Properties predicted by machine learning for possibly hypothetical materials (not simulated directly)

compound  symmetry  case  theory  result
In6Te3Se2S4  Pnma  at 300 K  ML-r²SCAN+rVV10  lattice thermal conductivity in 100 nm grains 0.9 W/(m K)
Ga$_2$ZrSc$_2$  P4/mbm  -  ML-DFT-r2SCAN  reflectance (450 nm) 41 %